Learned estimates of DFT results for known or invented materials (not simulated directly).

ML-HSE06 run on Rb2MgAt4 (I4/mmm) finished: estimated min. direct gap = 2.88 eV